A fitted model's guesses for materials that may not exist (not simulated directly):

When monoclinic Ca2P2S7 (C2/m, #12) is calculated with ML-r2SCAN shifted to the HSE06 gap, the direct absorption onset at α = 1 μm⁻¹ is 3.77 eV.
We ran ML-r2SCAN shifted to the HSE06 gap on trigonal AsAgTeO6 (P-31c, #163) and found that its Abbe number Vd is 20.5.
When AgMn2HfS4 (P-42m) is calculated with ML-r2SCAN, the lattice vibrational free energy at 600 K is -163 meV atom⁻¹.
When Sm2Pd4Ga3 (C2/m) is calculated with ML-r2SCAN, the maximum plasma frequency is 4.23 eV.
When InAs0.1875P0.8125/GaAs0.3125P0.1875Sb0.5 on GaAs(001) is calculated with ML-HSE06+SOC, the predicted band gap Eg of the second layer is 1.01 eV.
We ran ML-r2SCAN on orthorhombic ScGe16Pd3 (Pbca, #61) and found that its universal elastic anisotropy (AU) is 0.37.
When rhombohedral CaTi4(AsO4)6 (R-3, #148) is calculated with ML-r2SCAN, the electron effective mass mn* (density of states) is 16.8 m_0.
When tetragonal Pd2LaAl2 (P4/mbm, #127) is calculated with ML-r2SCAN, the ρλ product along the best axis is 14.9 ×10⁻¹⁶ Ω m².
We ran ML-r2SCAN on orthorhombic Na3Sc(CO3)3 (Ama2, #40) (T/K = 300) and found that its phonon thermal conductivity for a grain size of 100 nm is 1.12 W/(m K).
When orthorhombic Zn2H22C5Se15O6 (C2221, #20) is calculated with ML-r2SCAN+rVV10 shifted to the HSE06 gap, the n(589 nm) is 2.22.
When monoclinic Hf7ZrGe8Se4S28 (C2/m, #12) is calculated with ML-r2SCAN+rVV10, the stiffness coefficient c13 is 13 GPa.
When monoclinic NaAg2CrCl6 (C2/c, #15) is calculated with ML-r2SCAN+U, the splitting between the top valence band and the next same-spin band is 0.004 eV.